| formula | symmetry | system | method | remark | charge-state transition level (+/0) referenced to the VBM [eV] |
|---|---|---|---|---|---|
| lithium hydroxide chloride | No. 62 | missing H atom (v_H) | ML-HSE | further charges may be stable | 1.3 |
| BaF5Ga | No. 19 | Rh on the Ga site (Rh_Ga) | ML-DD-RSH-CAM | further charges may be stable | 4.5 |
| palladium sulfite | No. 12 | missing O atom (v_O) | ML-DD-RSH-CAM | further charges may be stable | 1.1 |
| Li8Nb7O24Ta | No. 146 | H in an interstitial position (H_i) | ML-r2SCAN with HSE06 band edges | further charges may be stable | 4.3 |
| As3Ge2Mg2P | No. 5 | Pm on the Mg site (Pm_Mg) | ML-HSE | further charges may be stable; 4f levels left out | 1.7 |
| Al2Mo3N6 | No. 193 | O on the N site (O_N) | ML-r2SCAN with HSE06 band edges | further charges may be stable | 0.9 |
| La10Se19 | No. 86 | Np on the Se site (Np_Se) | ML-HSE | further charges may be stable | 0.7 |
| AgP2ScSe6 | No. 163 | Br on the Se site (Br_Se) | ML-r2SCAN+rVV10 with HSE06 band edges | further charges may be stable | 1.0 |
| C6H7ClINO4 | No. 2 | Mo on the I site (Mo_I) | ML-r2SCAN with HSE06 band edges | further charges may be stable | 1.6 |
| Se2SrTe | No. 6 | Cl on the Se site (Cl_Se) | ML-r2SCAN+rVV10 with HSE06 band edges | further charges may be stable | 0.9 |
| YPSe3Te | P-1 | Te vacancy | ML-HSE | further charges may be stable | 0.4 |
| LiAl2O4H | P-3m1 | Tm on Li's site | ML-HSE | further charges may be stable; 4f levels left out | 6.2 |